Approximate values from a learned model for possibly hypothetical materials (not simulated directly):

Na2Ge2PNO4 (Cm), temperature: 300 K by ML-r2SCAN → wavenumber below which vibrational modes carry 90% of the heat current 167 cm-1
InLaN2 (Pna21), temperature: 300 K by ML-r2SCAN → wavenumber below which vibrational modes carry 90% of the heat current 114 cm-1
Al10MoPd2O18 (Imm2), temperature: 300 K by ML-r2SCAN → wavenumber below which vibrational modes carry 90% of the heat current 267 cm-1
Ca3Mg2Sc2Ti2O12 (P4/n), temperature: 300 K by ML-r2SCAN → wavenumber below which vibrational modes carry 90% of the heat current 284 cm-1
SrCuF4 (Cmc21), at 300 K by ML-r2SCAN → wavenumber below which vibrational modes carry 90% of the heat current 273 cm-1
Ca2In2O5 (Ima2), temperature: 300 K by ML-r2SCAN → wavenumber below which vibrational modes carry 90% of the heat current 200 cm-1
clinopyroxene CaCoSi2O6, temperature: 300 K by ML-r²SCAN+U → wavenumber below which vibrational modes carry 90% of the heat current 283 cm-1
CaCrB3O7 (Cmme), at 300 K by ML-r²SCAN+U → wavenumber below which vibrational modes carry 90% of the heat current 486 cm-1
Fe2Pd2O7 (Fd-3m), temperature: 300 K by ML-r²SCAN+U → wavenumber below which vibrational modes carry 90% of the heat current 218 cm-1
Sr3Mn2ZnSn2O12 (R-3), temperature: 300 K by ML-r²SCAN+U → wavenumber below which vibrational modes carry 90% of the heat current 282 cm-1
AgSnO(AsO4) (C2/c), temperature: 300 K by ML-r2SCAN → wavenumber below which vibrational modes carry 90% of the heat current 271 cm-1
Ga2BiSbTe6 (P42/nmc), at 300 K by ML-r²SCAN+rVV10 → wavenumber below which vibrational modes carry 90% of the heat current 65.9 cm-1
CuSO4 (cupric sulfate) (P21/m), temperature: 300 K by ML-r²SCAN+rVV10 → wavenumber below which vibrational modes carry 90% of the heat current 229 cm-1
NaGaTe2 (Cmc21), temperature: 300 K by ML-r2SCAN → wavenumber below which vibrational modes carry 90% of the heat current 96 cm-1
YTa3S6 (P63/mcm), temperature: 300 K by ML-r2SCAN → wavenumber below which vibrational modes carry 90% of the heat current 134 cm-1
BaSnAsSO7 (P4/nmm), temperature: 300 K by ML-r2SCAN → wavenumber below which vibrational modes carry 90% of the heat current 247 cm-1
CoMnSbO6 (P-31c), temperature: 300 K by ML-r²SCAN+U → wavenumber below which vibrational modes carry 90% of the heat current 219 cm-1
KI3O8 (P-4), temperature: 300 K by ML-r2SCAN → wavenumber below which vibrational modes carry 90% of the heat current 176 cm-1
Cr(AsF4)2 (C2/c), temperature: 300 K by ML-r²SCAN+U → wavenumber below which vibrational modes carry 90% of the heat current 278 cm-1
K2MnSnTe4 (I-42m), temperature: 300 K by ML-r²SCAN+rVV10 → wavenumber below which vibrational modes carry 90% of the heat current 71.9 cm-1
Hf6ZrSnO16 (P-42m), temperature: 300 K by ML-r2SCAN → wavenumber below which vibrational modes carry 90% of the heat current 392 cm-1
BaZn2Sb2 (Pnma), temperature: 300 K by ML-r2SCAN → wavenumber below which vibrational modes carry 90% of the heat current 90 cm-1
Pd(CO3)2 (P21/c), temperature: 300 K by ML-r2SCAN → wavenumber below which vibrational modes carry 90% of the heat current 167 cm-1
Li3Hf2MgO6 (Pna21), temperature: 300 K by ML-r²SCAN+U → wavenumber below which vibrational modes carry 90% of the heat current 148 cm-1